Rough figures, taken from calculations and perturbed at random

Q: What does approximate HSE06 give for Zn_int [+2] in GeO2 (rutile)?
A: The migration barrier (along [0 0 1]) is 0.18 eV.

Q: What does approximate r2SCAN give for the B interstitial carrying total charge +3 in Y3Al5O12 (Ia-3d) (garnet)?
A: The migration enthalpy (in all three dimensions) is 1.08 eV.

Q: What does approximate r2SCAN give for the interstitial Sb atom in the -1 charge state in BeO (P63mc) (wurtzite)?
A: The migration barrier (within the (0 0 1) plane) is 0.49 eV.

Q: What does approximate r2SCAN give for P_Te + V_Te complex [+1] in CdTe (zinc-blende)?
A: The migration barrier (in all three dimensions) is 1.72 eV.

Q: What does approximate HSE06 give for vacancy-mediated Sc_Hf (V_Hf partner) in charge state -5 in monoclinic HfO2 (remark: The guest and the vacancy have formal charges of one sign, so they may repel, and be kept together only by the definition)?
A: The activation energy for migration (along [0 0 1]) is 2.14 eV.

Task: estimate the approximate r2SCAN result for diffusing As interstitials in charge state +1 in ZnS (zinc-blende).
Answer: diffusion barrier (in all three dimensions) 0.76 eV

Task: estimate the approximate r2SCAN result for interstitial lithium diffusion in WS2 (P63/mmc) (bulk 2H, charge +1).
Answer: energy barrier for diffusion (excluding formation) (within the (0 0 1) plane) 0.4 eV

Q: What does approximate r2SCAN give for vacancy-mediated Sn_Zn (V_Zn partner), q = 0 in ZnTe (zinc-blende)?
A: The migration enthalpy (in all three dimensions) is 1.22 eV.

Q: What does approximate r2SCAN give for vacancy-mediated S_O (V_O partner) in the +2 charge state in TiO2 (rutile)?
A: The migration energy (within the (0 0 1) plane) is 1.1 eV.

Task: estimate the approximate HSE06 result for diffusing Na interstitials in charge state +1 in AlN (P63mc) (wurtzite) (remark: r2SCAN's barrier changed by +0.40 eV from the smaller supercell to the larger, so it may not be converged in the cell's size).
Answer: hopping barrier for long-range diffusion (within the (0 0 1) plane) 1.87 eV

Q: What does approximate HSE06 give for interstitial Br atoms in the -1 charge state in SnO2 (rutile) (remark: In r2SCAN a form with the displaced host atom further from the guest, or the host further rearranged, lies up to 0.5 eV below the lowest compact form)?
A: The kinetic barrier to long-range diffusion (along [0 0 1]) is 0.22 eV.

Task: estimate the approximate r2SCAN result for Ag_Ni + V_Ni complex in fcc Ni.
Answer: migration barrier (in all three dimensions) 1.34 eV

Q: What does approximate r2SCAN give for In(Rh) diffusing via V(Rh) in fcc Rh?
A: The hopping barrier for long-range diffusion (in all three dimensions) is 1.94 eV.

Q: What does approximate r2SCAN give for diffusing Cu interstitials carrying total charge +2 in LaAlO3 (rhombohedral, unpaired electrons: 1)?
A: The migration barrier (in all three dimensions) is 2.07 eV.

Task: estimate the approximate r2SCAN result for the -1 state of Ga_Zn–V_Zn pair in wurtzite ZnO.
Answer: diffusion barrier (within the (0 0 1) plane) 1.79 eV

Q: What does approximate r2SCAN give for interstitially diffusing H in charge state +1 in α-quartz SiO2?
A: The diffusion barrier (along [0 0 1]) is 0.27 eV.